Estimates for ideal, clean interfaces

crystal  method  remark  result
cubic GaN (111)A/rhombohedral KLaO2 (0001)  ML-predicted r2SCAN+rVV10  -  work of separation per unit area 0.73 J/m2
tetragonal BaNb4O6 (001)/2H-AgAlO2 (10-10)  ML-predicted r2SCAN+rVV10  this method failed a lab check: work of separation  work of separation per unit area 1 J/m2
cubic HoTl (110)/orthorhombic YGe (001)  ML-predicted r2SCAN+rVV10  -  work of separation per unit area 1.8 J/m2
I4/mcm Mo5Si3(110) on Pm-3m HfRu(100)  ML-predicted r2SCAN+rVV10  -  work of separation per unit area 4.6 J/m2
CuPd (110)/MgO (001)  ML-predicted r2SCAN+rVV10  this method failed a lab check: a work of adhesion's change between two substrates  interface separation energy 0.98 J/m2
Pm-3m Ni3Ge(110) on P213 RuGe(100)  ML-predicted r2SCAN+rVV10  this method failed a lab check: work of separation  work of separation per unit area 3.96 J/m2
rock-salt InTe (111)/hexagonal MoN (11-20)  ML-predicted r2SCAN+rVV10  -  work of separation per unit area 1.75 J/m2
β-W (110)/orthorhombic ScAlO3 (100)  ML-predicted r2SCAN+rVV10  this method failed a lab check: work of separation  work of separation per unit area 2.63 J/m2
orthorhombic AuSn4 (001)/hexagonal NiSb (0001)  ML-predicted r2SCAN+rVV10  -  work of separation per unit area 2.78 J/m2
hexagonal PtSb (10-10)/hexagonal AuSn (10-10)  ML-predicted r2SCAN+rVV10  -  work of separation per unit area 1.73 J/m2
P4/nmm PrOCl(001) on P42/nmc HgI2(001)  ML-predicted r2SCAN+rVV10  -  work of separation per unit area 0.19 J/m2
trigonal TiSe2 (0001)/monoclinic CuAl (001)  ML-predicted r2SCAN+rVV10  -  work of separation per unit area 1.18 J/m2